At the ML-r2SCAN level, La2Ag4Al5 (Immm, No. 71) shows a luminous transmittance T_lum for a 10 nm thin film of 20.9 %.

At the ML-r²SCAN+rVV10 level, Ge2Te3 (P-31m) shows a luminous transmittance T_lum for a 10 nm thin film of 30.2 %.

At the ML-r2SCAN level, Ga3Y5 (Cmmm, No. 65) shows a luminous transmittance T_lum for a 10 nm thin film of 29.6 %.

According to ML-r2SCAN, Pt3C (P-3, No. 147) has a luminous transmittance T_lum for a 10 nm thin film of 25.5 %.

At the ML-r2SCAN level, TiGa9GeO14 (R-3, No. 148) shows a luminous transmittance T_lum for a 10 nm thin film of 85.8 %.

At the ML-r2SCAN level, Ti4V2N3S3 (C2/c) shows a luminous transmittance T_lum for a 10 nm thin film of 29.2 %.

According to ML-r2SCAN, Mg4Al3ZnBiAu10 (Pmmm, No. 47) has a luminous transmittance T_lum for a 10 nm thin film of 19.8 %.

According to ML-r2SCAN, Ca2AgZn5 (P4/m, No. 83) has a luminous transmittance T_lum for a 10 nm thin film of 29.4 %.

At the ML-r2SCAN level, SrIr2Au10 (P1, No. 1) shows a luminous transmittance T_lum for a 10 nm thin film of 25.2 %.

According to ML-r2SCAN, Zr6Ti2CoCN2 (P-42m, No. 111) has a luminous transmittance T_lum for a 10 nm thin film of 24.9 %.

At the ML-r2SCAN level, Sc3AuAg2 (P4/mmm) shows a luminous transmittance T_lum for a 10 nm thin film of 56.4 %.

At the ML-r2SCAN level, V12Zn3Al (Pmmm, No. 47) shows a luminous transmittance T_lum for a 10 nm thin film of 16.8 %.

At the ML-r2SCAN level, Ni4Al5S (I4/mmm, No. 139) shows a luminous transmittance T_lum for a 10 nm thin film of 34.6 %.

According to ML-r2SCAN, Ba2Pt3Ga4Si (P-4m2, No. 115) has a luminous transmittance T_lum for a 10 nm thin film of 27.4 %.

According to ML-r2SCAN, Li3Sb2 (R-3m) has a luminous transmittance T_lum for a 10 nm thin film of 57.8 %.

According to ML-r2SCAN, BaAgAu4 (F-43m, No. 216) has a luminous transmittance T_lum for a 10 nm thin film of 37.6 %.